# Predictions of a model fitted to DFT for materials that may not exist (not calculations)

Au3PtN (R-3c), neutral N vacancy, N-rich / ML-r2SCAN meta-GGA / energy of formation 0.05 eV
BeIn2SnP4 (I-42m), Sn on In's site / ML-r²SCAN with HSE06 band edges (remark: further charges may be stable) / transition level ε(1+/0) measured from the VBM 1.61 eV
crystalline BeNbN2 electrode on a-Al2O3, with 2 O/nm² at the interface / ML-r2SCAN meta-GGA (remark: a learned potential made the glass; this method failed a lab check) / Φ_m,eff 4.12 eV
ordered Ba3.5Sr0.5TiAs4 (Cc, monoclinic) / ML-r²SCAN+rVV10 (remark: without LO-TO splitting) / highest-frequency Γ mode without LO–TO splitting 307 1/cm
La12MgCo6 (Im-3, cubic) / ML-r²SCAN, from the Fermi surface / directionally averaged Drude plasma energy 1.91 eV
Cs3WOS3Cl (Pca2_1, orthorhombic) / ML-r²SCAN+rVV10 / shear modulus 7.3 GPa
Ba2Pt4Hf3Y (R-3m, rhombohedral) / ML-r2SCAN meta-GGA / E_form -0.93 eV/atom
barium thiosilicate (Ba2SiS4) (I4/mmm, tetragonal), S vacancy hopping, ion charge: -2, path: the easiest / ML-HSE06 on a learned potential's paths / migration barrier E_m 0.70 eV
columbite MgNb2O6(100) on top of antifluorite Rh2P(100) / ML-r²SCAN+rVV10 (remark: this method failed a lab check) / work of separation W_sep 1.78 J/m2
Ia-3 Pr2O3(110) on Fd-3m C(111) / ML-r²SCAN+rVV10 with HSE06 band edges (remark: 4f levels left out) / band offset VBM(film) − VBM(substrate) -0.50 eV
W(110)/GeSe monolayer junction / ML-r²SCAN+rVV10 / unrelaxed separation energy per unit area 4.05 J/m2
Y6CO2N2 (C2/m, monoclinic) / ML-r2SCAN meta-GGA / E_form -1.98 eV/atom
Ca2Se3 (Fddd, orthorhombic), As at the Se position / ML-HSE06 hybrid DFT (remark: further charges may be stable) / transition level ε(1+/0) measured from the VBM 0.39 eV
monolayer ZrNCl on NiSi2(110) / ML-r²SCAN+rVV10 / unrelaxed separation energy per unit area 0.28 J/m2
R-3c IrF3(01-12) on I4/mmm Ba4Sb2O(001) / ML-r²SCAN+rVV10 with HSE06 band edges / band offset VBM(film) − VBM(substrate) -1.12 eV
LiBeN (P2_1/c, monoclinic), Al at the Be position / ML-r²SCAN with HSE06 band edges (remark: further charges may be stable) / transition level ε(0/1-) measured from the VBM 3.33 eV
SrTe (Fm-3m), (110) surface, from the bulk band edges / ML-HSE06 hybrid DFT / ionization energy 4.91 eV
lanthanum(III) tungstate (La2W3O12) (P-42_1m, tetragonal) / ML-r2SCAN meta-GGA / total (electronic + ionic) dielectric constant 7.5
Ti7Mn3Co12Ge8(111) surface (Fm-3m, cubic) / ML-RPBE / E_ads of OH (RPBE) -1.54 eV
tetragonal TiAl3(001) on top of tetragonal CdSnP2(100) / ML-r²SCAN+rVV10 (remark: this method failed a lab check) / work of separation W_sep 2.31 J/m2
magnesium orthoarsenate (Mg3(AsO4)2) (I-4, tetragonal) / ML-r2SCAN meta-GGA / predicted bandgap energy 4.28 eV
orthorhombic CaB2O4(001) on top of orthorhombic ZrPtGe(001), coincidence cell 3 / ML-r²SCAN+rVV10 (remark: this method failed a lab check) / work of separation W_sep 0.95 J/m2
Sr3Pt3Ga (Cmcm, orthorhombic) / ML-r2SCAN meta-GGA / E_form -0.90 eV/atom
GaSbO4 (Pna21), interstitial O, in the growth that favours it most / ML-r²SCAN with HSE06 band edges (remark: further charges may be stable) / defect formation energy E^f for a mid-gap Fermi level 4.05 eV
Lu0.48Hf0.38Si0.14O0.77N0.66 glass / ML-r²SCAN with HSE06's shift (remark: a learned potential made the glass; this method failed a lab check) / predicted E_g (Tauc) 3.54 eV
Ce(001) coating on Al-terminated 211 MAX-type Nb2AlC(0001) / ML-r²SCAN+rVV10 (remark: this method failed a lab check) / work of separation W_sep 2.81 J/m2
Rh3YO6 (Ia-3, cubic), temperature: 300 / ML-r2SCAN meta-GGA / Tr(κ_L)/3 of the isotopically pure material at 300 K (BTE, r2SCAN functional) 17.7 W/m·K
Pt3Sn(111) coating on B-type pentoxide-type Nb2O5(110) / ML-r²SCAN+rVV10 (remark: this method failed a lab check) / work of separation W_sep 0.96 J/m2
amorphous Hf69Al18As13 oxynitride with 50% N / ML-r²SCAN with HSE06's shift (remark: a learned potential made the glass; this method failed a lab check) / predicted E_g (Tauc) 3.31 eV
MnZn7(111) surface (P4/mmm, tetragonal) / ML-r2SCAN meta-GGA / surface energy γ 1.01 J/m2
In0.1875Al0.25Ga0.5625As0.375P0.625/In0.3125Al0.6875As0.0625P0.9375 heterojunction, coherently strained to (001)-oriented GaAs / ML-HSE06 with spin–orbit coupling (remark: this method failed a lab check) / band offset CBM(second layer) − CBM(first layer) -0.28 eV
SrAl2Se2S2(011) surface (Cccm, orthorhombic) / ML-r²SCAN+rVV10 / surface energy γ 0.44 J/m2